Learned estimates of DFT results for possibly hypothetical materials (not first-principles results)

ML-r2SCAN+rVV10 with HSE06 band edges predicts that a P4/mmm FeNi(101)/R$\bar{3}$m Bi$_2$Se$_3$(0001) Schottky contact (remark: this method failed a lab check) has an electron barrier of -0.75 eV.
ML-HSE06 predicts that H in an interstitial position in ordered CdTe$_{0.25}$Se$_{0.75}$ [R3m] (remark: further charges may be stable) has a transition level above valence band (+1/0) of 0.92 eV.
ML-r2SCAN predicts that Pd$_3$Ni$_2$In$_6$Mg$_9$ [C2] has a shear modulus of 32.9 GPa.
ML-r2SCAN predicts that Sc$_6$Sb$_2$TeS$_3$ [C2/m] has a plasma frequency of 2.78 eV.
ML-r2SCAN gives melt-quenched amorphous Ti–Si–Sr–O–N (22.8 at.% Ti, 10 at.% Si, 1.7 at.% Sr, 61.5 at.% O and 3.9 at.% N) (remark: a learned potential made the glass) a predicted gap with tail states of 2.60 eV.
ML-r2SCAN+rVV10 with HSE06 band edges gives a Pm$\bar{3}$m TiRu(111)/P$\bar{3}$c1 Mg$_4$Nb$_2$O$_9$(0001) Schottky contact (remark: this method failed a lab check) an electron barrier of 0.80 eV.
ML-r2SCAN0 gives Sr3Lu4O9 [R32] (remark: without LO-TO splitting) a highest zone-center phonon of 698 cm-1.
ML-r2SCAN predicts that FeVCa$_7$B$_4$ [Amm2] has a bulk modulus of 31.9 GPa.